Estimates for ideal, clean interfaces

compound & functional & remark & ideal work of separation [J m-2] \\
\hline
C40-type NbSi2(0001)/Au(001) interface & ML-estimated r2SCAN+rVV10 & this method has passed no lab check, and failed one on pairs that react & 2.85 \\
I4_1/amd TaBO4(100) on top of Fm-3m Li2O(111) & ML-estimated r2SCAN+rVV10 & - & 1.53 \\